Estimated by a model fitted to DFT

Crystal, System, Method, Result
rock-salt MgO, Y occupying one Mg site in the first coordination shell of one Li atom in place of a host Mg atom, ML-predicted HSE06, neutral binding energy 6.63 eV
wurtzite AlN, substitutional P on the Al sublattice beside C in place of one N atom, ML-HSE06, "binding energy, neutral complex from neutral partners 3.68 eV"